These calculated values have been blurred a little, so none is exact

Within approximate HSE06, a missing O atom beside Zr at a Si site in alpha-quartz SiO2 in P3221 is found to have a (0/-1) level measured from the valence band maximum of 7.15 eV.